crystal, symmetry, theory, "ideal solar cell efficiency η (thickness L = 0.5 μm, direct absorption) [%]"
ErK3O7Si2, P63/mcm, ML-r²SCAN shifted to the HSE06 gap, 0
Mg7FeO8, Fm-3m, ML-r²SCAN+U shifted to the HSE06 gap, 0
AlHgPS, R3, ML-r²SCAN+rVV10 shifted to the HSE06 gap, 20
F24Pd4SbTa3, P321, ML-r²SCAN shifted to the HSE06 gap, 10
RbLaMnMo2N2O14, P-1, ML-r²SCAN shifted to the HSE06 gap, 0
Pb3GeS5, I4/mcm, ML-r²SCAN+rVV10 shifted to the HSE06 gap, 14
C14H8CuF4N4O4, P-1, ML-r²SCAN+rVV10 shifted to the HSE06 gap, 0
O5V2, Pmmn, ML-r²SCAN+U+rVV10 shifted to the HSE06 gap, 1